Machine-learning estimates.

Q: What does ML-r2SCAN+rVV10 give for BaPtBr6 [Pmma] (at T = 300 K)?
A: The frequency ω at which the normalized cumulative κ_L reaches 90% is 67.7 cm⁻¹.

Q: What does ML-r2SCAN+rVV10 give for Ba2MgHfO5 [Cmc21] (at T = 300 K)?
A: The frequency ω at which the normalized cumulative κ_L reaches 90% is 241 cm⁻¹.

Q: What does ML-r2SCAN give for ScWN3 [Ama2] (at 300 K)?
A: The frequency ω at which the normalized cumulative κ_L reaches 90% is 197 cm⁻¹.

Q: What does ML-r2SCAN+rVV10 give for Tl2CdSnSe4 [I-42m] (at T = 300 K)?
A: The frequency ω at which the normalized cumulative κ_L reaches 90% is 114 cm⁻¹.

Q: What does ML-r2SCAN+U give for SrMn(SeO4)2 [R-3] (at T = 300 K)?
A: The frequency ω at which the normalized cumulative κ_L reaches 90% is 218 cm⁻¹.

Q: What does ML-r2SCAN+rVV10 give for Mg2FeZnSe4 [I-42m] (at T = 300 K)?
A: The frequency ω at which the normalized cumulative κ_L reaches 90% is 91 cm⁻¹.

Task: estimate the ML-r2SCAN result for Li2Y2SiS6 [Cc] (at T = 300 K).
Answer: frequency ω at which the normalized cumulative κ_L reaches 90% 106 cm⁻¹

Q: What does ML-r2SCAN give for Ag2PaGaSe4 [I-4] (at T = 300 K)?
A: The frequency ω at which the normalized cumulative κ_L reaches 90% is 76 cm⁻¹.

Task: estimate the ML-r2SCAN result for MgV2BiIrSe6O3 [P-1] (at T = 300 K).
Answer: frequency ω at which the normalized cumulative κ_L reaches 90% 131 cm⁻¹

Q: What does ML-r2SCAN give for Zn2Cd3In10Se12S8 [Fd-3m] (at T = 300 K)?
A: The frequency ω at which the normalized cumulative κ_L reaches 90% is 72.8 cm⁻¹.

Q: What does ML-r2SCAN give for SrIn2O4 [Fd-3m] (at T = 300 K)?
A: The frequency ω at which the normalized cumulative κ_L reaches 90% is 143 cm⁻¹.

Task: estimate the ML-r2SCAN+rVV10 result for NiBS3 [C2/m] (at T = 300 K).
Answer: frequency ω at which the normalized cumulative κ_L reaches 90% 177 cm⁻¹

Task: estimate the ML-r2SCAN result for MgHfCoAl [F-43m] (at T = 300 K).
Answer: frequency ω at which the normalized cumulative κ_L reaches 90% 132 cm⁻¹

Task: estimate the ML-r2SCAN+U result for ZnMoH6 [R-3] (at T = 300 K).
Answer: frequency ω at which the normalized cumulative κ_L reaches 90% 159 cm⁻¹

Task: estimate the ML-r2SCAN result for Rb2LiAsO4 [Cmc21] (at T = 300 K).
Answer: frequency ω at which the normalized cumulative κ_L reaches 90% 172 cm⁻¹

Q: What does ML-r2SCAN+U give for SrMn(SO4)2 [R-3] (at T = 300 K)?
A: The frequency ω at which the normalized cumulative κ_L reaches 90% is 192 cm⁻¹.

Task: estimate the ML-r2SCAN+rVV10 result for Mn2ZnB6Se12 [I-4] (at T = 300 K).
Answer: frequency ω at which the normalized cumulative κ_L reaches 90% 91 cm⁻¹

Task: estimate the ML-r2SCAN+U result for SmMoO4F [P21/c] (at T = 300 K).
Answer: frequency ω at which the normalized cumulative κ_L reaches 90% 235 cm⁻¹

Q: What does ML-r2SCAN+U give for S4FeRuO8 [Cmmm] (at T = 300 K)?
A: The frequency ω at which the normalized cumulative κ_L reaches 90% is 163 cm⁻¹.

Task: estimate the ML-r2SCAN+rVV10 result for Sn2SeS3 [Pm] (at T = 300 K).
Answer: frequency ω at which the normalized cumulative κ_L reaches 90% 117 cm⁻¹

Q: What does ML-r2SCAN+U give for Ta2Te2O11 [P3221] (at 300 K)?
A: The frequency ω at which the normalized cumulative κ_L reaches 90% is 144 cm⁻¹.

Task: estimate the ML-r2SCAN result for BiCuP2S6 [P-1] (at 300 K).
Answer: frequency ω at which the normalized cumulative κ_L reaches 90% 79 cm⁻¹

Q: What does ML-r2SCAN give for BaZn2N2 [Pnma] (at T = 300 K)?
A: The frequency ω at which the normalized cumulative κ_L reaches 90% is 164 cm⁻¹.

Q: What does ML-r2SCAN give for SbPN2 [Pnma] (at T = 300 K)?
A: The frequency ω at which the normalized cumulative κ_L reaches 90% is 293 cm⁻¹.